{"formula": "BaZnCe2N4", "sg": "Cmcm", "xc": "ML-r²SCAN", "magnetization [T]": 0.007}
{"formula": "Ba4NiTc2O12", "sg": "R-3m", "xc": "ML-r2SCAN+U", "magnetization [T]": 0.018}
{"formula": "Ta3Ti2Zn4Si5Mo3", "sg": "P6_3/mcm", "xc": "ML-r²SCAN", "magnetization [T]": 0.015}
{"formula": "Eu2H2IF", "sg": "P4mm", "xc": "ML-r2SCAN+rVV10", "magnetization [T]": 1.369}
{"formula": "SrMnBiH", "sg": "P4/nmm", "xc": "ML-HSE06", "magnetization [T]": 0.000}
{"formula": "FeAsO3(SO4)", "sg": "P-3", "xc": "ML-r2SCAN+U", "magnetization [T]": 0.002}
{"formula": "Ir3O5", "sg": "P2/c", "xc": "ML-r2SCAN+U", "magnetization [T]": 0.010}
{"formula": "CuLiHfO4", "sg": "Imma", "xc": "ML-r²SCAN", "magnetization [T]": 0.003}